Estimated by a model fitted to DFT

Calculations on cubic ScS(100)/tetragonal Cu2ZnGeTe4(001) with estimated r2SCAN+rVV10 (remark: this method failed a lab check: work of separation) yield a work of separation per unit area of 1.12 J m-2.
With estimated r2SCAN+rVV10, we obtain for Cu(001) on Pb-ended PbTiO3(100) (tetragonal perovskite structure) (remark: this method failed a lab check: a work of adhesion's change between two substrates) an interface separation energy of 0.86 J m-2.
With estimated r2SCAN+rVV10, we obtain for cubic Fe4N(111)/hexagonal BeO(0001)B (remark: this method failed a lab check: work of separation) a work of separation per unit area of 2.86 J m-2.
With estimated r2SCAN+rVV10, we obtain for cubic Mo(110)/rhombohedral KErTe2(11-20) (remark: this method failed a lab check: work of separation) a work of separation per unit area of 1.62 J m-2.
Calculations on cubic Nb(111)/hexagonal Pt2Si3(0001) with estimated r2SCAN+rVV10 yield a work of separation per unit area of 4.4 J m-2.
With estimated r2SCAN+rVV10, we obtain for hexagonal SrAgP(10-12)/orthorhombic PbCl2(001) a work of separation per unit area of 0.88 J m-2.
Calculations on P4/mmm FePd(101) on P6322 BaAl2O4(0001) with estimated r2SCAN+rVV10 (remark: this method failed a lab check: work of separation) yield a work of separation per unit area of 1.74 J m-2.
Calculations on hexagonal HfB2(10-11)/orthorhombic Rh2S3(010) with estimated r2SCAN+rVV10 (remark: this method failed a lab check: work of separation) yield a work of separation per unit area of 2.56 J m-2.
With estimated r2SCAN+rVV10, we obtain for hexagonal Pm(0001)/hexagonal Ti2AlC(0001) a work of separation per unit area of 2.85 J m-2.
With estimated r2SCAN+rVV10, we obtain for P63/mmc NiSb(10-11) on P4/mmm Ba2Nb5O9(001) a work of separation per unit area of 1.47 J m-2.
With estimated r2SCAN+rVV10, we obtain for tetragonal In(101)/hexagonal WC(10-11) a work of separation per unit area of 2.48 J m-2.
With estimated r2SCAN+rVV10, we obtain for hexagonal La(0001)/orthorhombic ScGe(111) a work of separation per unit area of 2.02 J m-2.
Calculations on orthorhombic NiGe(101)/trigonal MgBr2(0001) with estimated r2SCAN+rVV10 (remark: this method failed a lab check: work of separation) yield a work of separation per unit area of 0.25 J m-2.
With estimated r2SCAN+rVV10, we obtain for cubic ZrN(100)/cubic PtIn2(111) a work of separation per unit area of 1.43 J m-2.
With estimated r2SCAN+rVV10, we obtain for cubic Ag(100)/cubic LuIr2(110) a work of separation per unit area of 2.66 J m-2.
With estimated r2SCAN+rVV10, we obtain for Fd-3m LaRu2(100) on I4mm BaSrTi2O6(100) [perovskite (110)] (remark: this method failed a lab check: work of separation) a work of separation per unit area of 1.7 J m-2.